strontium nickel zinc germanide SrNiZn₂Ge (P4/mmm, tetragonal) by ML-r2SCAN -> transverse sound velocity 2.41 km/s
nickel iridium silicide NiIr₄Si₂ (R3̄m, rhombohedral) by ML-r2SCAN -> transverse sound velocity 2.71 km/s
zirconium rhodium oxide Zr₃RhO (Cmcm, orthorhombic) by ML-r2SCAN -> transverse sound velocity 3.10 km/s
intermetallic Al₂VFe₅Au₂ (P3m1, trigonal) by ML-r2SCAN -> transverse sound velocity 2.31 km/s
PdSi₂Te₄ (R3̄m, rhombohedral) by ML-r²SCAN+rVV10 -> transverse sound velocity 1.84 km/s
lanthanum bismuth selenide La₅BiSe₅ (C2/m, monoclinic) by ML-r2SCAN -> transverse sound velocity 2.20 km/s
Ba2Zr2NiF12 (P-1) by ML-r²SCAN+U -> transverse sound velocity 2.18 km/s
intermetallic Ag₃Ga₄ (C2/m, monoclinic) by ML-r2SCAN -> transverse sound velocity 1.58 km/s
Eu5(LaO3)3Br (C2221) by ML-r2SCAN -> transverse sound velocity 2.32 km/s
intermetallic BaSr₄Al₅Sn (P6̄m2, hexagonal) by ML-r2SCAN -> transverse sound velocity 2.52 km/s
RhI₂N₂ (R3̄m, rhombohedral) by ML-r²SCAN+rVV10 -> transverse sound velocity 1.30 km/s
SrRh4As2 (P42/mnm) by ML-r2SCAN -> transverse sound velocity 2.63 km/s
MnPb₄Sb₃O₁₃ (Cm, monoclinic) by ML-r²SCAN+U -> transverse sound velocity 2.72 km/s
intermetallic Ho₂In₂Pt (Immm, orthorhombic) by ML-r2SCAN -> transverse sound velocity 1.81 km/s
Ge₂Y₃Zn (P4/mmm, tetragonal) by ML-r2SCAN -> transverse sound velocity 2.78 km/s
MgHf2Si9 (P4/mmm) by ML-r2SCAN -> transverse sound velocity 3.13 km/s
intermetallic MgAu₄ (I4/m, tetragonal) by ML-r2SCAN -> transverse sound velocity 1.41 km/s
Co3Pt (R-3m) by ML-r2SCAN -> transverse sound velocity 2.80 km/s
Bi₂CaGe₂O₈ (P2₁/c, monoclinic) by ML-r2SCAN -> transverse sound velocity 2.16 km/s
TeAgZn₆ (P4/mmm, tetragonal) by ML-r2SCAN -> transverse sound velocity 1.49 km/s
Y₄Ge₄Sb₃Se₆ (R3m, rhombohedral) by ML-r2SCAN -> transverse sound velocity 2.37 km/s
intermetallic Zr₃ScAl₄ (P4/mmm, tetragonal) by ML-r2SCAN -> transverse sound velocity 3.28 km/s
calcium yttrium molybdenum oxide Ca₂YMoO₆ (P2₁/c, monoclinic) by ML-r²SCAN+U -> transverse sound velocity 3.96 km/s
Pt₄Cu₄GaAl₃O₁₆ (Imma, orthorhombic) by ML-r2SCAN -> transverse sound velocity 3.03 km/s
intermetallic YFe₄Sn₆ (I4̄2m, tetragonal) by ML-r2SCAN -> transverse sound velocity 2.41 km/s
aluminum chromium vanadium sulfide AlCr₂VS₆ (R3, rhombohedral) by ML-r²SCAN+U -> transverse sound velocity 3.95 km/s
niobium gallium boride Nb₂GaB₂ (Cmmm, orthorhombic) by ML-r2SCAN -> transverse sound velocity 4.04 km/s
Hg(C₂H₆OS)₂(SCN)₂ (P1̄, triclinic) by ML-r²SCAN+rVV10 -> transverse sound velocity 1.50 km/s
Ag₆SF₁₂ (R3̄, rhombohedral) by ML-r2SCAN -> transverse sound velocity 1.25 km/s
FeCo6Ru (P-6m2) by ML-r2SCAN -> transverse sound velocity 2.95 km/s
vanadium gallium copper nitride V₄GaCuN₂ (P6̄m2, hexagonal) by ML-r2SCAN -> transverse sound velocity 4.13 km/s
Zr6C (P-31m) by ML-r2SCAN -> transverse sound velocity 2.91 km/s